A fitted model's guesses for known or invented materials (not first-principles results):

| Crystal | Space group | Case | Method | Remark | Result |
|---|---|---|---|---|---|
| amorphous La57Mg25Si18 oxide | - | - | ML-DFT (r2SCAN) | a learned potential made the glass | formation energy E_f -3.36 eV atom⁻¹ |
| Na4Li4Bi2PdO10 | C2/m | - | an ML model of an optimally tuned hybrid with spin-orbit coupling | - | predicted bandgap 3.20 eV |
| Ta3Ni6SbO16 | P1 | (010) surface, from the bulk band edges | ML-hybrid DFT (HSE06) | - | ionization potential 7.36 eV |
| CdSSe (37.5% Se)/InP heterostructure on InAs(001) | - | - | ML-HSE06 + SOC | this method failed a lab check | valence band offset (first layer relative to the second layer) -0.67 eV |
| USi4 | Imma | (011) surface | ML-DFT (r2SCAN) | - | work function φ 4.54 eV |
| Gd7LuNb8O32 | C2 | - | ML-DFT (r2SCAN) | - | incompressibility 147 GPa |
| CaAl5 | P6/mmm | (10-10) surface | ML-r²SCAN+rVV10 | - | work function φ 3.44 eV |
| Ti5Sn3As | C2/m | - | ML-DFT (r2SCAN) | - | E_f -0.56 eV atom⁻¹ |
| InAsTe3 | P3m1 | - | ML-r²SCAN+rVV10 | - | predicted bandgap 0.17 eV |
| amorphous P46Ni28W26 | - | - | ML-DFT (r2SCAN) | a learned potential made the glass | ΔE_f -0.20 eV atom⁻¹ |
| amorphous SiO2/HfO2 with an oxide layer of Y | - | - | ML-DFT (r2SCAN) | a learned potential made the glass; this method failed a lab check; the HfO2 is largely crystalline | threshold voltage shift -0.389 V |
| Ga contact on BeTe (001) | - | - | ML-DFT (r2SCAN) | - | interfacial energy γ 0.44 J/m2 |